# Approximate values from a learned model

monolayer PtS$_{2}$ contacted by TaS$_{2}$ | ML-r2SCAN+rVV10 | unrelaxed separation energy per unit area: 0.29 J/m^2
AgAlIn2O4 (P-6m2), at 300 K | ML-r²SCAN | monoisotopic lattice thermal conductivity: 18.4 W m⁻¹ K⁻¹
ZnGaON (Pca2$_{1}$), silicon-for-nitrogen substitution | ML-r2SCAN with HSE06 band edges (remark: further charges may be stable) | transition level ε(0/1-) measured from the VBM: 2.07 eV
Al2HfO5 (P21/m), (011) surface | ML-r²SCAN | E$_{vac}$ − E$_{VBM}$: 7.30 eV
amorphous Ge27S25Te48 | ML-r2SCAN+rVV10 (remark: a learned potential made the glass) | energy of formation ΔE$_{f}$: -0.06 eV/atom
LaCo$_{3}$O$_{8}$ (C2/m) | ML-r2SCAN+rVV10 | electron effective mass m*: 6.3 m₀
LiRh$_{4}$Zr$_{3}$(114) surface (I4/mmm) | an ML model of the study of adsorption in HSE06+D4 (starting from r2SCAN's structures) | hydrogen adsorption energy E$_{ads}$ at the HSE06-D4 level: -1.03 eV
Tl(0001)/orthorhombic perovskite-type CaZrO$_{3}$(001) | ML-r2SCAN+rVV10 with HSE06 band edges | n-SBH: 1.81 eV